# Neural-network predictions for materials that may not exist (not calculations)

silver containing dissolved technetium at 750 kelvin
functional: ML-r2SCAN
ΔG_seg (bulk → GB): -0.03 eV

aluminum containing dissolved mercury at 700 kelvin
functional: ML-r2SCAN
ΔG_seg (bulk → GB): -0.42 eV

aluminum containing dissolved lithium at 700 kelvin
functional: ML-r2SCAN
ΔG_seg (bulk → GB): -0.21 eV

rhodium containing dissolved boron at 650 kelvin
functional: ML-r2SCAN
ΔG_seg (bulk → GB): -1.17 eV

copper containing dissolved selenium at 900 kelvin
functional: ML-r2SCAN
ΔG_seg (bulk → GB): -0.78 eV

Au in Cu at 650 K
functional: ML-r2SCAN
ΔG_seg (bulk → GB): -0.33 eV

aluminum containing dissolved lithium at 900 kelvin
functional: ML-r2SCAN
ΔG_seg (bulk → GB): -0.20 eV

silver containing dissolved iron at 600 kelvin
functional: ML-r2SCAN
ΔG_seg (bulk → GB): -0.10 eV

tungsten containing dissolved palladium at 750 kelvin
functional: ML-r2SCAN
ΔG_seg (bulk → GB): -1.48 eV

Mo in Al at 400 K
functional: ML-r2SCAN
ΔG_seg (bulk → GB): -0.36 eV

aluminum containing dissolved barium at 750 kelvin
functional: ML-r2SCAN
ΔG_seg (bulk → GB): -2.21 eV

titanium containing dissolved boron at 650 kelvin
functional: ML-r2SCAN
ΔG_seg (bulk → GB): -0.37 eV

ruthenium containing dissolved vanadium at 650 kelvin
functional: ML-r2SCAN
ΔG_seg (bulk → GB): -0.18 eV

Ga in Al at 550 K
functional: ML-r2SCAN
ΔG_seg (bulk → GB): -0.23 eV

molybdenum containing dissolved calcium at 650 kelvin
functional: ML-r2SCAN
ΔG_seg (bulk → GB): -1.46 eV

tantalum containing dissolved tin at 550 kelvin
functional: ML-r2SCAN
ΔG_seg (bulk → GB): -0.45 eV

molybdenum containing dissolved selenium at 600 kelvin
functional: ML-r2SCAN
ΔG_seg (bulk → GB): -1.47 eV

iridium containing dissolved niobium at 750 kelvin
functional: ML-r2SCAN
ΔG_seg (bulk → GB): -0.32 eV

Zr in Ru at 900 K
functional: ML-r2SCAN
ΔG_seg (bulk → GB): -0.60 eV

rhodium containing dissolved phosphorus at 600 kelvin
functional: ML-r2SCAN
ΔG_seg (bulk → GB): -1.48 eV

ruthenium containing dissolved antimony at 750 kelvin
functional: ML-r2SCAN
ΔG_seg (bulk → GB): -0.76 eV

palladium containing dissolved ruthenium at 700 kelvin
functional: ML-r2SCAN
ΔG_seg (bulk → GB): -0.16 eV

molybdenum containing dissolved palladium at 800 kelvin
functional: ML-r2SCAN
ΔG_seg (bulk → GB): -1.14 eV

tungsten containing dissolved germanium at 450 kelvin
functional: ML-r2SCAN
ΔG_seg (bulk → GB): -1.53 eV